ML estimates for materials that may not exist

We ran ML-r²SCAN on silicon yttrium oxynitride glass (Y/(Si+Y) = 0.41, N/(N+O) = 0.57) (remark: a learned potential made the glass) and found that its static dielectric constant is 13.4.

When the junction between Ca0.5Sr0.5SnO3 and SrZrO3, (001) orientation, at the in-plane lattice constant of SrZr0.25Hf0.75O3 is calculated with an ML model of a dielectric-dependent hybrid with spin–orbit coupling (remark: this method failed a lab check), the valence-band offset (Sr0.5Ca0.5SnO3 minus SrZrO3) is -0.13 eV.